Calculated results with some random noise added

According to approximate HSE06, Ca on Hf's site next to Sr on Hf's site in monoclinic HfO2 in P21/c (remark: the host may rearrange around Ca_Hf–Sr_Hf(0); the host may rearrange around Ca_Hf–Sr_Hf(-1)) has a ε(0/-1) − E_V of 1.05 eV.